Estimated by a model fitted to DFT

theta-Al2O3, C at a site normally held by O adjacent to the S_O substitutional defect by ML-predicted HSE06 (remark: shallow levels aren't counted) -> ε(-1/-2) above the valence band maximum 4.86 eV
HfO2 (Pca21), Lu-on-Hf substitution immediately neighbouring W occupying one Hf site by surrogate HSE06 (remark: shallow levels aren't counted) -> transition level above valence band (-4/-5) 5.52 eV
α-quartz SiO2 (P3221), Al on Si's site next to Lu on Si's site by estimated HSE06 -> energy lowering upon pairing, Al_Si(0) + Lu_Si(0) → Al_Si–Lu_Si(0) 1 eV
4H-SiC, Pd_Si-V_Si complex by surrogate HSE06 -> pair binding energy at total charge -1 0.74 eV
Si3N4, C_N + V_N complex carrying total charge +2, β-phase by ML-r2SCAN -> migration enthalpy 4.04 eV
GaP, interstitial Ca in charge state +2, zinc-blende by ML-HSE06 -> long-range migration barrier 1.48 eV
diamond cubic Si (Fd-3m), interstitial Ni next to interstitial vanadium (V, which isn't a vacancy) by surrogate hybrid DFT (HSE06) (remark: shallow levels aren't counted) -> (2+/1+) level relative to the valence band maximum 0.29 eV
AlN, vacancy-assisted Cd on Al sites (with V_Al) carrying total charge -4, wurtzite by surrogate r2SCAN -> migration barrier 2.43 eV
Hf0.5Zr0.5O2 in hafnia's polar orthorhombic form, with Hf and Zr in alternate (001) planes, Ta_Zr substitutional defect in the first coordination shell of the V_O defect by ML-HSE06 -> binding energy for all-neutral constituents 0.56 eV
rutile GeO2, nearest-neighbor pair of interstitial nitrogen and chlorine at an oxygen site by ML-HSE06 -> E_B (neutral) 1.73 eV
B4 ZnO, Na_Zn substitutional defect with Ge on the Zn sublattice as its nearest neighbour by ML-HSE06 -> complex binding energy for total charge +1 1.11 eV
rutile SnO2 (P42/mnm), Se_O-V_Sn complex by estimated HSE06 (remark: shallow levels aren't counted) -> 0/-1 thermodynamic level (from VBM) 2.22 eV